Surrogate-model predictions

When a complex of substitutional Se on the O sublattice and a V_Al vacancy in theta-Al2O3 is calculated with surrogate HSE06 (remark: shallow levels aren't counted), the depth of the -1/-2 level below the CBM is 3.12 eV.
We ran estimated r2SCAN on Re_C bound to a nearest-neighbour C vacancy in the +2 charge state in 4H-SiC and found that its diffusion barrier is 4.79 eV.
When the Nb_Zn substitutional defect next to the H interstitial in wurtzite ZnO is calculated with surrogate HSE06 (remark: shallow levels aren't counted), the transition level for +2/0 relative to the VBM is 2.48 eV.
When Mg on C's site next to interstitial Cr in diamond is calculated with estimated HSE06, the binding energy (positive if they attract) (Fermi level at mid-gap) is 5.07 eV.
When La on Ga's site next to Sn on Ga's site in monoclinic Ga2O3 is calculated with ML-HSE06, the binding energy in the neutral charge state is -0.02 eV.
We ran ML-predicted HSE06 on an extra, interstitial H atom beside Be on the In site in InGaZnO4 (P2/m) (an ordered alloy) (remark: shallow levels aren't counted) and found that its transition level below conduction band (+2/+1) is 2.94 eV.
When vanadium interstitial migration in monoclinic hafnium oxide (q = +5) is calculated with estimated r²SCAN, the migration barrier is 2.13 eV.
When Nb substituting for B in the first coordination shell of Mg substituting for B in h-BN is calculated with estimated HSE06, the association energy for Mg_B(-1) + Nb_B(0) → Mg_B–Nb_B(-1) is 0.88 eV.
When a N_O substitution paired with interstitial Ni in monoclinic ZrO2 is calculated with estimated HSE06 (remark: shallow levels aren't counted), the 0/-1 charge-state transition energy above the VBM is 3.5 eV.
When O on the N sublattice immediately neighbouring Y occupying one Al site in wurtzite AlN is calculated with ML-HSE06 (remark: shallow levels aren't counted), the transition level above valence band (+1/0) is 4.93 eV.
We ran estimated HSE06 on As on O's site next to K on Sn's site in α-SnO (remark: shallow levels aren't counted) and found that its thermodynamic +1/0 level above the valence band is 0.26 eV.
We ran surrogate HSE06 on a complex of scandium substituting for lanthanum and titanium in place of one aluminum atom in rhombohedral LaAlO3 (R-3c) (remark: shallow levels aren't counted) and found that its ε(+1/0) referenced to the valence band edge is 4.04 eV.
When interstitial H next to interstitial Mn in diamond cubic Si is calculated with ML-estimated HSE06, the complex binding energy for total charge 0 is 1.9 eV.
We ran ML-predicted HSE06 on a Ni_Zn substitution paired with a Mn_i interstitial in cubic ZnS (remark: shallow levels aren't counted) and found that its transition level for +1/0 relative to the VBM is 1.79 eV.
When a complex of Hf at a W site and an extra, interstitial Fe atom in bulk 2H-WSe2 is calculated with ML-predicted HSE06, the charge-neutral pair binding energy is 2.71 eV.
We ran ML-HSE06 on a complex of a B_Y substitution and substitutional B on the Y sublattice in bixbyite Y2O3 (remark: shallow levels aren't counted) and found that its (+1/0) level measured from the valence band maximum is 1.36 eV.
We ran surrogate HSE06 on an extra, interstitial N atom next to an O atom at an interstitial site in wurtzite GaN and found that its stabilization energy of the pair in N_i(0) + O_i(0) → N_i–O_i(0) is 1.19 eV.
When interstitial Fe next to interstitial Fe in bulk 2H-MoS2 is calculated with ML-estimated HSE06, the charge-neutral pair binding energy is 0.31 eV.
We ran ML-HSE06 on As_int, q = +1 in SnO2 (P42/mnm) (rutile) and found that its energy barrier for diffusion (excluding formation) is 0.75 eV.
When a N interstitial beside a Cr interstitial in cubic InP (F-43m) is calculated with ML-estimated HSE06, the defect-pair binding energy for Cr_i(+1) + N_i(0) → Cr_i–N_i(+1) is 1.33 eV.
When a nearest-neighbor pair of an extra, interstitial Li atom and a Mn_Zr substitution in HfZrO4 (Pc) (an ordered alloy) is calculated with ML-estimated HSE06, the binding energy associated with Mn_Zr(+2) + Li_i(+1) → Mn_Zr–Li_i(+3) is 0.1 eV.
When a Mg_Cu substitution paired with a tin atom occupying a copper site in Cu2O (Pn-3m) is calculated with ML-HSE06, the association energy for Mg_Cu(+1) + Sn_Cu(+1) → Mg_Cu–Sn_Cu(+2) is -0.27 eV.
When As on the Ga sublattice with La at a site normally held by Ga as its nearest neighbour in zinc-blende GaAs is calculated with ML-HSE06 (remark: shallow levels aren't counted), the thermodynamic charge transition level (+1/0) from the valence band is 0.76 eV.
We ran ML-predicted HSE06 on substitutional Zn on the Ge site and Zn at a site normally held by Ge side by side in diamond-cubic Ge (Fd-3m) and found that its reaction energy gain for Zn_Ge(-2) + Zn_Ge(-2) + 3 h⁺ → Zn_Ge–Zn_Ge(-1) is -0.11 eV.